Crystal; Symmetry; Case; Method; Remark; Result
Na2CaBi2Nb4O15; Cmc2_1; -; ML-HSE06; -; predicted band gap 3.80 eV
(HfO2)0.56(ZrO2)0.32(SiO2)0.12 glass; -; -; ML-r2SCAN+rVV10; a learned potential made the glass; Young's modulus 135 GPa
Si0.56La0.44O0.89N0.593 glass; -; -; ML-r2SCAN; a learned potential made the glass; predicted gap with tail states 3.12 eV
ScNi2 on Cd2SeTe(001); -; -; ML-r2SCAN; -; interface energy 0.06 J/m²
KTaO3/Ba0.5Sr0.5TiO3 on Ba0.5Pb0.5TiO3(001); -; -; an ML model of a dielectric-dependent hybrid + spin-orbit coupling; this method failed a lab check; hole barrier from the first layer into the second -0.44 eV
MnPtAl; P63/mmc; (10-12) surface; ML-r2SCAN; -; work function 4.49 eV
(La2O3)0.408(MgO)0.296(SiO2)0.296 glass; -; -; an ML model of a learned potential; -; density 5.13 g/cm³
Ba8Mn2AlN5; P3m1; -; ML-PBEsol; -; phonon-limited resistivity at 300 K 118 μΩ cm
KRhPtSiAs; Imm2; (010) surface; ML-RPBE; -; adsorption energy of CO by RPBE -0.30 eV
Rb2SiF6; P42/mnm; -; ML-r2SCAN; -; hole mass 10.7 m_e
Rb3TaPo3Se; R3m; (01-18) surface; ML-r2SCAN+rVV10; -; surface energy 0.23 J/m2
Ti2VPd4Rh2; P2/m; (110) surface; ML-r2SCAN; -; work function 4.35 eV